Output of a DFT surrogate for possibly hypothetical materials (not calculations):

Rh in Cu at 850 K by ML-r²SCAN => free energy change per solute atom on segregation from the bulk to grain boundaries -0.13 eV
V solute in hcp Co at 700 K by ML-r²SCAN => free energy change per solute atom on segregation from the bulk to grain boundaries -0.16 eV
Sb in Ni at 500 K by ML-r²SCAN => free energy change per solute atom on segregation from the bulk to grain boundaries -0.75 eV
Cu alloyed with Y (T = 400 K) by ML-r²SCAN => free energy change per solute atom on segregation from the bulk to grain boundaries -1.47 eV
Cu alloyed with Tc (T = 750 K) by ML-r²SCAN => free energy change per solute atom on segregation from the bulk to grain boundaries -0.29 eV
Co alloyed with Zn (T = 600 K) by ML-r²SCAN => free energy change per solute atom on segregation from the bulk to grain boundaries -0.15 eV
Au alloyed with Sn (T = 750 K) by ML-r²SCAN => free energy change per solute atom on segregation from the bulk to grain boundaries -0.32 eV
Al alloyed with Ir (T = 450 K) by ML-r²SCAN => free energy change per solute atom on segregation from the bulk to grain boundaries -0.63 eV